Surrogate-model predictions

{"formula": "R-3c LaCuO3(01-12) on Fm-3m CoSi2(110)", "xc": "surrogate r2SCAN+rVV10", "work of separation [J/m²]": 4.66}
{"formula": "tetragonal PdHg(110) on a tetragonal tin(100) substrate", "xc": "surrogate r2SCAN+rVV10", "work of separation [J/m²]": 1.59}
{"formula": "Pm-3m SrTl(110) on I41md NbAs(103)", "xc": "surrogate r2SCAN+rVV10", "work of separation [J/m²]": 1.5}
{"formula": "cubic iron rhodium (110) on a tetragonal Ba₂ZrS₄(001) substrate", "xc": "surrogate r2SCAN+rVV10", "remark": "this method failed a lab check: work of separation", "work of separation [J/m²]": 1.31}
{"formula": "Pnma NdGaO3(110) on Fm-3m LiBr(110)", "xc": "surrogate r2SCAN+rVV10", "work of separation [J/m²]": 0.86}
{"formula": "Pm-3m LaSn3(100) on Pm-3m ScPt3(111)", "xc": "surrogate r2SCAN+rVV10", "work of separation [J/m²]": 2.77}
{"formula": "P4/mmm NbIr(100) on P6/mmm YCo5(0001)", "xc": "surrogate r2SCAN+rVV10", "work of separation [J/m²]": 4.59}
{"formula": "orthorhombic YGe(010) on a cubic cesium bromide (110) substrate", "xc": "surrogate r2SCAN+rVV10", "remark": "this method failed a lab check: work of separation", "work of separation [J/m²]": 0.48}
{"formula": "tetragonal niobium phosphide (001) on a rhombohedral boron suboxide (011̄2) substrate", "xc": "surrogate r2SCAN+rVV10", "remark": "this method failed a lab check: work of separation", "work of separation [J/m²]": 4.19}
{"formula": "orthorhombic dimolybdenum carbide (010) on an orthorhombic RuAl₂(001) substrate", "xc": "surrogate r2SCAN+rVV10", "remark": "this method failed a lab check: work of separation", "work of separation [J/m²]": 3.86}
{"formula": "rhombohedral magnesium carbonate (101̄4) on a monoclinic CaGa₄O₇(201̄) substrate", "xc": "surrogate r2SCAN+rVV10", "work of separation [J/m²]": 0.65}
{"formula": "tetragonal lead chlorofluoride (001) on a rhombohedral cuprous chromite (11̄02) substrate", "xc": "surrogate r2SCAN+rVV10", "work of separation [J/m²]": 0.6}
{"formula": "monoclinic molybdenum ditelluride (001) on a rhombohedral boron subarsenide (011̄2) substrate", "xc": "surrogate r2SCAN+rVV10", "remark": "this method failed a lab check: work of separation", "work of separation [J/m²]": 0.67}
{"formula": "hexagonal Ti₂AlN(0001) on a cubic MgCu₂(100) substrate", "xc": "surrogate r2SCAN+rVV10", "work of separation [J/m²]": 3.7}
{"formula": "Pm-3m TbHg(110) on P63/mmc Na3Sb(0001)", "xc": "surrogate r2SCAN+rVV10", "remark": "this method failed a lab check: work of separation", "work of separation [J/m²]": 0.87}
{"formula": "cubic titanium carbide (100) on a tetragonal Sr₂Nb₅O₉(001) substrate", "xc": "surrogate r2SCAN+rVV10", "work of separation [J/m²]": 2.38}
{"formula": "orthorhombic V₆Si₅(010) on a tetragonal molybdenum dioxide (101) substrate", "xc": "surrogate r2SCAN+rVV10", "work of separation [J/m²]": 2.72}
{"formula": "orthorhombic nickel monosilicide (011) on an orthorhombic ScAlN₂(010) [wurtzite (10-10)] substrate", "xc": "surrogate r2SCAN+rVV10", "remark": "this method failed a lab check: work of separation", "work of separation [J/m²]": 3.52}
{"formula": "Fm-3m BaSe(100) on Pnnm CaCl2(100)", "xc": "surrogate r2SCAN+rVV10", "work of separation [J/m²]": 0.22}
{"formula": "hexagonal YCu₅(112̄1) on a tetragonal tungsten disilicide (101) substrate", "xc": "surrogate r2SCAN+rVV10", "work of separation [J/m²]": 3.25}
{"formula": "cubic nickel(100) on a cubic HfRu(111) substrate", "xc": "surrogate r2SCAN+rVV10", "work of separation [J/m²]": 4.18}
{"formula": "cubic Co₂MnSi(211) on a tetragonal tin(110) substrate", "xc": "surrogate r2SCAN+rVV10", "work of separation [J/m²]": 2.48}
{"formula": "zirconium(0001) on top of rhombohedral MoB2-type molybdenum diboride (101̄4)", "xc": "surrogate r2SCAN+rVV10", "remark": "this method has passed no lab check, and failed one on pairs that react", "work of separation [J/m²]": 4.7}
{"formula": "Fm-3m ScS(100) on I41/a CaZnF4(001)", "xc": "surrogate r2SCAN+rVV10", "remark": "this method failed a lab check: work of separation", "work of separation [J/m²]": 1.24}
{"formula": "orthorhombic diniobium carbide (100) on a rhombohedral Ba₃Nb₂O₈(0001) substrate", "xc": "surrogate r2SCAN+rVV10", "remark": "this method failed a lab check: work of separation", "work of separation [J/m²]": 1.78}
{"formula": "cubic MgCu₂(100) on a cubic neodymium nitride (100) substrate", "xc": "surrogate r2SCAN+rVV10", "remark": "this method failed a lab check: work of separation", "work of separation [J/m²]": 1.69}
{"formula": "Fm-3m Cu(111) on Pnma TiSi(110)", "xc": "surrogate r2SCAN+rVV10", "work of separation [J/m²]": 2.68}
{"formula": "orthorhombic titanium digermanide (010) on a hexagonal nickel antimonide (0001) substrate", "xc": "surrogate r2SCAN+rVV10", "work of separation [J/m²]": 2.7}
{"formula": "tetragonal titanium aluminide (001) on a hexagonal Hf₅Ge₃(0001) substrate", "xc": "surrogate r2SCAN+rVV10", "work of separation [J/m²]": 3.71}
{"formula": "calcium(111) on top of MoSi-terminated A15-type trimolybdenum silicide (001)", "xc": "surrogate r2SCAN+rVV10", "remark": "this method has passed no lab check, and failed one on pairs that react", "work of separation [J/m²]": 2.37}
{"formula": "tetragonal InGaAs₂(001) [zincblende (100)] on a tetragonal barium tungstate (001) substrate", "xc": "surrogate r2SCAN+rVV10", "work of separation [J/m²]": 0.73}
{"formula": "cobalt aluminide (110) on top of silicon nitride (101̄0) (α-silicon nitride type)", "xc": "surrogate r2SCAN+rVV10", "remark": "this method failed its lab check", "work of separation [J/m²]": 2.56}